This document contains no calculations or measurements, only machine-learned estimates of what each named method would give. Some random noise has been added.

The relaxed work of separation (impurity left on the energetically preferred surface) for the RuAl(110)/Si3N4(10-10) (β-silicon nitride structure) interface after the addition of 0.44 ML of N (remark: this method failed its lab check), according to surrogate r2SCAN+rVV10, is 2.48 J/m².
The surrogate r2SCAN data give the relaxed work of separation for rhombohedral trifluoride-type AlF3(01-12) coated with Cu(111), with 0.46 ML of H at the boundary (remark: not checked against measurements) as 0.3 J/m2.
The work of separation for Ru(0001)/Ga-ended Ti2GaC(0001) (211 MAX structure) with an amount of H equivalent to 0.56 ML between film and substrate (remark: this method has passed no lab check, and failed one on pairs that react), according to surrogate r2SCAN+rVV10, is 3.0 J/m².
At the surrogate r2SCAN level, the relaxed film-substrate work of separation for an overlayer of Au(111) on OsO2(110) (rutile structure) with S impurities at 6.4e14 cm⁻² at the buried interface (remark: not checked against measurements) is 0.23 J/m2.
Within surrogate r2SCAN, the interfacial work of separation (both surfaces relaxed, impurity retained by the one that binds it more strongly) for NiAl(110) bonded to TaN(110) (rock salt structure) with a sheet density of 2.4e14 N atoms per cm² in between (remark: not checked against measurements) comes to about 2.1 J/m2.
With surrogate r2SCAN+rVV10, the relaxed work of separation (cost per unit area of detaching the film, with the impurity on the more favourable face) for Y2Si2O7(110) (thortveitite structure) coated with Pt3Sn(111), with 5.0 atoms of S per square nanometre at the boundary (remark: this method failed a lab check: a work of adhesion's change between two substrates) is 0.5 J/m2.
According to surrogate r2SCAN, the work of separation after relaxation for an interface holding 9.4e14 atoms/cm² of H between Au(001) and MnP-type IrSi(011) (remark: not checked against measurements) equals about 1.03 J/m2.
Next is a layer of Re(0001) on a substrate of wurtzite-type ZnO(10-10) with 0.67 ML of Cl sandwiched between them (remark: this method failed a lab check: a work of adhesion's change between two substrates), where surrogate r2SCAN+rVV10 puts the work of separation after relaxation at 0.5 J/m².
As for an interface holding S at an areal density of 11.5 nm^-2 between Nb(110) and CuAl2-type Ta2B(101) (remark: this method has passed no lab check, and failed one on pairs that react), the separation energy per unit area (after relaxation, impurity kept on the side that minimizes the energy) with surrogate r2SCAN+rVV10 comes out at 3.2 J/m².
What does surrogate r2SCAN+rVV10 give for the relaxed work of separation (impurity left on the energetically preferred surface) of Ru(0001) on rock salt-type MgO(001) with F at an areal density of 5.7 nm^-2 where the two meet (remark: this method failed a lab check: a work of adhesion's change between two substrates)? 1.01 J/m2.
Within the surrogate r2SCAN+rVV10 approximation, the relaxed work of separation for the interface between Mo(110) and SrO-ended SrTiO3(001) (cubic perovskite structure) containing 1.3e15 Mg atoms per square centimetre (remark: this method failed a lab check: a work of adhesion's change between two substrates) takes the value 1.20 J/m2.
